Surrogate-model predictions

* P41212 Ti5Si4(001) on Pm-3m ScRh3(110): ML-estimated r2SCAN+rVV10 work of separation 5.1 J/m²
* cubic BP(110)/rhombohedral Fe2O3(01-12) interface: ML-estimated r2SCAN+rVV10 work of separation 1.6 J/m²
* I4/mmm NbGa3(101) on Cmcm ScSi(010): ML-estimated r2SCAN+rVV10 work of separation 2.2 J/m²
* cubic Nb(100)/orthorhombic Ti9Se2(010) interface: ML-estimated r2SCAN+rVV10 work of separation 3.1 J/m²
* Pm-3m TiRu(111) on Imm2 Cu2GeTe3(101): ML-estimated r2SCAN+rVV10 work of separation 3.4 J/m²
* tetragonal NiF2(100)/orthorhombic LaGaO3(001) interface: ML-estimated r2SCAN+rVV10 work of separation 1.7 J/m²
* hexagonal Tb(0001)/tetragonal Mo5Si3(110) interface: ML-estimated r2SCAN+rVV10 work of separation 3.7 J/m²
* cubic LaBi(100)/cubic ScPd3(110) interface: ML-estimated r2SCAN+rVV10 work of separation 2.2 J/m²
* cubic Nb(100)/cubic CaTe(100) interface: ML-estimated r2SCAN+rVV10 (remark: this method failed a lab check: work of separation) work of separation 1.5 J/m²
* P4/mmm TiAlN2(110) [rock salt (100)] on F-43m ZnS(100): ML-estimated r2SCAN+rVV10 (remark: this method failed a lab check: work of separation) work of separation 0.9 J/m²
* cubic Li2AgSb(110)/tetragonal MnF2(100) interface: ML-estimated r2SCAN+rVV10 work of separation 1.2 J/m²
* orthorhombic RuB2(001)/hexagonal Li3P(10-10) interface: ML-estimated r2SCAN+rVV10 (remark: this method failed a lab check: work of separation) work of separation 2.1 J/m²
* Ti-terminated Ti2AlC(0001)/Zr(0001) interface: ML-estimated r2SCAN+rVV10 (remark: this method has passed no lab check, and failed one on pairs that react) work of separation 4 J/m²
* tetragonal SrS2(100)/trigonal La2O2Se(01-11) interface: ML-estimated r2SCAN+rVV10 work of separation 0.8 J/m²
* tetragonal Co2B(101)/hexagonal WC(11-20) interface: ML-estimated r2SCAN+rVV10 work of separation 4.4 J/m²
* trigonal Ta2C(0001)/cubic Ca3SnO(110) interface: ML-estimated r2SCAN+rVV10 (remark: this method failed a lab check: work of separation) work of separation 1.4 J/m²
* tetragonal CdSnAs2(110)/rhombohedral B(11-20) interface: ML-estimated r2SCAN+rVV10 work of separation 1.5 J/m²
* orthorhombic NiSi(001)/cubic YSb(100) interface: ML-estimated r2SCAN+rVV10 work of separation 1.6 J/m²
* cubic LuMg(111)/cubic TiW(110) [bcc (110)] interface: ML-estimated r2SCAN+rVV10 work of separation 2.6 J/m²
* cubic Bi2Ir2O7(111)/rhombohedral RbNdSe2(0001) interface: ML-estimated r2SCAN+rVV10 (remark: this method failed a lab check: work of separation) work of separation 0.6 J/m²
* Pm-3m Pd3Sn(111) on R-3m CdCl2(0001): ML-estimated r2SCAN+rVV10 (remark: this method failed a lab check: work of separation) work of separation 0.4 J/m²
* Cmcm TiSi2(021) on Fm-3m ScS(100): ML-estimated r2SCAN+rVV10 work of separation 1.4 J/m²
* Ta2B(101)/Zr(0001) interface: ML-estimated r2SCAN+rVV10 (remark: this method has passed no lab check, and failed one on pairs that react) work of separation 4.5 J/m²
* WO3(010)/Nb(110) interface: ML-estimated r2SCAN+rVV10 (remark: this method failed a lab check: a work of adhesion's change between two substrates) work of separation 2.6 J/m²